NaErS2(10-14)/CuGaSe2(110) interface, lattice match 2 by ML-r2SCAN+rVV10 with HSE06 band edges (remark: 4f levels left out) -> band offset VBM(NaErS2) − VBM(CuGaSe2) -1.47 eV
SiHf(100) [F-43m]/MgS(100) interface by ML-r2SCAN+rVV10 with HSE06 band edges -> band offset VBM(SiHf) − VBM(MgS) 1.96 eV
Pnma LaYO3(110) on I-42m Cu2CdSnTe4(001) by ML-r2SCAN+rVV10 with HSE06 band edges -> band offset VBM(LaYO3) − VBM(Cu2CdSnTe4) -2.19 eV
Pm-3m CsPbBr3(100) on P42/mnm SnO2(100) by ML-r2SCAN+rVV10 with HSE06 band edges -> band offset VBM(CsPbBr3) − VBM(SnO2) 3.28 eV